Please note that all values here are machine-learned estimates of the indicated method's results, not actual calculations or measurements. Some random noise has been added.

The binding energy (neutral defects, > 0 is attractive) for interstitial F next to interstitial Ta in wurtzite ZnO (P63mc), according to ML-estimated HSE06, is 3.65 eV.
Note that the ML-estimated HSE06 binding energy (neutral defects, > 0 is attractive) for the complex formed by sodium at an interstitial site and fluorine replacing oxygen in anatase (titanium dioxide) is 0.1 eV.
Within the ML-estimated HSE06 approximation, the binding energy for neutral pair from neutral constituents (positive if bound) for Ga on Si's site next to W on Ge's site in zinc-blende SiGe (F-43m, an ordered alloy) takes the value -0.1 eV.
With exchange and correlation described by ML-estimated r2SCAN, the interface segregation energy (lowest-energy interface site minus semiconductor bulk site) for Mg on a host lattice site at the interface of a-Nb0.9Ti0.1O2.45 on SiGe(100) (remark: an idealized interface; a learned potential made the glass) is about -2.2 eV.
Our ML-estimated r2SCAN estimate of the interfacial segregation energy (energy at the preferred interface site, taking the semiconductor interior as zero) for the Co_i defect at an interface site in the V5Si3/Ge(100) stack (remark: an idealized interface) is about -2.6 eV.
As for In at a site normally held by Si placed at the ScSi-on-Si(111) interface (remark: an idealized interface), the dopant segregation energy (positive if the dopant prefers the semiconductor interior to every interface site) with ML-estimated r2SCAN comes out at -1.3 eV.
Within the ML-estimated HSE06 approximation, the association energy (neutral pair from neutral constituents, energy cost of separating the pair) for Si on O's site next to interstitial Pd in β-Ga2O3 (C2/m) takes the value 4.3 eV.
According to ML-estimated r2SCAN+rVV10, the relaxed film-substrate work of separation for MoB2(10-14) coated with CoAl(110), with 5.7 H atoms per square nanometre at the boundary (remark: this method has passed no lab check, and failed one on pairs that react) equals 2.58 J/m2.
What does ML-estimated r2SCAN give for the dopant segregation energy of the V3Ge/Si(100) heterointerface hosting one Sb atom in place of a host Si atom (remark: an idealized interface)? -0.88 eV.
